# Approximate values from a learned model for possibly hypothetical materials (not simulated directly)

We ran ML-r²SCAN+rVV10 on Cs2PoI6 (Fm-3m, #225) and found that its ΔEf is -1.01 eV/atom. When the (001) surface of Sr2OPo (P4/nmm) is calculated with ML-r2SCAN, the ionization potential (IP) is 4.26 eV.